Estimated by a model fitted to DFT

β-Ga2O3, In on Ga's site next to Y on Ga's site by estimated HSE06 => complex binding energy for total charge 0 -0.02 eV
zinc-blende GaAs (F-43m), complex of aluminum on the gallium site and an extra, interstitial lithium atom by ML-HSE06 => complex binding energy for total charge +1 -0.06 eV